Task: estimate the ML-r²SCAN result for ScGeZn5 (P4/mmm).
Answer: ħω_p 5.5 eV

Q: What does ML-r²SCAN+rVV10 give for Cd3Al2Sb2Se3 (Pca21)?
A: The shear modulus G is 20 GPa.

Task: estimate the ML model of the study of adsorption in HSE06+D4 (starting from r²SCAN+rVV10's structures) result for a ZnNiPr(0001) slab (P-62m).
Answer: energy change on oxygen adsorption using the HSE06 hybrid functional with Grimme's D4 dispersion -2.2 eV

Q: What does ML-r²SCAN give for LaPO3F (P21/c)?
A: The CBM effective mass is 18 m₀.

Task: estimate the ML-r²SCAN+rVV10 result for the 1L SnSe2/Pb (100) interface.
Answer: ideal work of separation (unrelaxed) 0.6 J m⁻²

Task: estimate the ML-r²SCAN with HSE06 band edges result for a Si-for-N substitution in Be2SrN2 (I4/mcm) (at the chemical potential limit most favorable to the defect) (remark: further charges may be stable).
Answer: defect formation enthalpy with the Fermi energy at midgap 4.4 eV

Task: estimate the ML-HSE06 result for Sb vacancy in Li2BiSbS4 (Pmn21) (remark: further charges may be stable).
Answer: acceptor level (0/1-) above Ev 1.0 eV

Task: estimate the ML-r²SCAN with HSE06 band edges result for ZrSi2/AlGaN2 (10-10) (remark: this method failed a lab check).
Answer: Schottky barrier height for electrons 1.5 eV

Q: What does ML-HSE06 give for MgZnO2 (P3m1)?
A: The static relative permittivity is 7.

Task: estimate the ML-HSE06 result for TiPoO4 (P2/c).
Answer: estimated band gap 3.2 eV

Task: estimate the ML-r²SCAN+rVV10 with HSE06 band edges result for a Pd-for-O substitution in Hg2GeO4 (Fddd) (remark: further charges may be stable).
Answer: donor level (1+/0) above Ev 1.5 eV

Q: What does ML-r²SCAN with HSE06 band edges give for a Si-for-As substitution in RhSbAs (P21/c) (remark: further charges may be stable)?
A: The acceptor level (0/1-) above Ev is 0.0 eV.

Q: What does ML-HSE06 + SOC give for the InxGa1−xSb (x = 0.9375)/InxGa1−xSb (x = 0.875) interface, (001) orientation, at the in-plane lattice constant of In0.3125Al0.6875Sb (remark: this method failed a lab check)?
A: The barrier height for electrons going from the first layer to the second layer is 0.0 eV.

Task: estimate the ML-r²SCAN+rVV10 result for bilayer WCu2S4 (remark: this method failed a lab check).
Answer: separation work 0.28 J m⁻²

Q: What does ML-r²SCAN give for VIn6YO12 (R-3)?
A: The heat of formation is -2.2 eV/atom.

Task: estimate the ML-LDA result for a ZnBe2Ca2BaC3(0 1 1) slab (Cmcm).
Answer: work function Φ 2.8 eV